Output of a DFT surrogate for materials that may not exist (not calculations).

[ML-r2SCAN+rVV10 with HSE06 band edges] monolayer GaS on Zn(10-10) (remark: this method failed a lab check): barrier height ΦBn = 0.74 eV
[ML-r2SCAN+rVV10 with HSE06 band edges] CoSi2(110)/antimonene monolayer (remark: this method failed a lab check): barrier height ΦBn = 0.84 eV
[ML-r2SCAN+rVV10 with HSE06 band edges] Ru(0001)/SnSe2 monolayer (remark: this method failed a lab check): barrier height ΦBn = 0.31 eV
[ML-r2SCAN+rVV10 with HSE06 band edges] RhTe2/HfS2 monolayer (remark: this method failed a lab check): barrier height ΦBn = 0.33 eV
[ML-r2SCAN+rVV10 with HSE06 band edges] monolayer WSSe (S side down) on Fe(110) (remark: this method failed a lab check): barrier height ΦBn = 0.64 eV
[ML-r2SCAN+rVV10 with HSE06 band edges] monolayer MoS2 on PdBi2 (remark: this method failed a lab check): barrier height ΦBn = 0.24 eV
[ML-r2SCAN+rVV10 with HSE06 band edges] Mg(0001)/α-In2Se3 monolayer (octahedral In down) (remark: this method failed a lab check): barrier height ΦBn = -0.30 eV
[ML-r2SCAN+rVV10 with HSE06 band edges] NiTe2/BiOBr monolayer (remark: this method failed a lab check): barrier height ΦBn = -0.15 eV
[ML-r2SCAN+rVV10 with HSE06 band edges] Ta(110)/PdS2 monolayer (remark: this method failed a lab check): barrier height ΦBn = 1.31 eV
[ML-r2SCAN+rVV10 with HSE06 band edges] Sc(0001)/PtS2 monolayer (remark: this method failed a lab check): barrier height ΦBn = 1.75 eV
[ML-r2SCAN+rVV10 with HSE06 band edges] Os(10-10)/PdSe2 monolayer (remark: this method failed a lab check): barrier height ΦBn = 1.18 eV
[ML-r2SCAN+rVV10 with HSE06 band edges] Mo(110)/α-In2Se3 monolayer (tetrahedral In down) (remark: this method failed a lab check): barrier height ΦBn = 0.50 eV